Estimates, from a fitted model

ML-estimated volume per atom [Å³]
K₃GaSe₃ (P2₁/c): 31.7
Cs₇YbSbCl₁₅: 36.3
BiErH5PO7: 10.99
ZnH₆C₄Br₂O₂: 13.11
Ca₂Mn₂WBr₂O₆: 16.62
NaTeAsZr₃: 22.9
Ba₅GaIr₂O₁₁: 15.53
Cl₂H₂MnN₂O₄: 14.05
Ba2CdFe2CuF14: 13.73
EuHoSn₄: 26.7
Dy₂P: 24.2
K3Cr3P4H2O17: 12.09
MnH8Te4SiBr3: 21.3
PPdCu: 13.69
SmNiRh4: 16.05
KH₄CN₃: 9.80